In place of calculations or measurements, all entries below give a machine-learned model's estimate of what the named method would yield. Some random noise has been added.

For Se_P-Ge_In in InP (indium phosphide), surrogate HSE06 gives the pair binding energy (isolated defects minus complex) for neutral defects as 0.4 eV.
The table lists the surrogate HSE06 complex binding energy for neutral pair from neutral constituents (positive if bound) for an interstitial N atom complexed with an interstitial Sc atom in zinc blende SiGe (ordered alloy structure) as about 2.88 eV.
For the binding energy (positive if they attract) (between neutral defects) of Bi on Ga's site next to interstitial vanadium in wurtzite GaN (P63mc), surrogate HSE06 yields 0.96 eV.
Applied to the (Cl_i + C_i) complex in 4H-silicon carbide, surrogate HSE06 gives the association energy for neutral defects (positive = bound) as 0.8 eV.
The binding energy (positive if they attract) (between neutral defects) obtained with surrogate HSE06 for the Be_Si-Ti_Si associate in diamond cubic Si is 1.59 eV.
